InxGa1−xP (x = 0.4375)–AlAs1−xSbx (x = 0.25) heterointerface (substrate: Ge(110)) by ML-HSE06 with spin–orbit coupling (remark: this method failed a lab check) → conduction band offset E_c(second layer) − E_c(first layer) -0.23 eV
hexagonal SnBi4RuO11 (space group P63mc), (10-10)-oriented surface by ML-r²SCAN → ionization potential (IP) 5.26 eV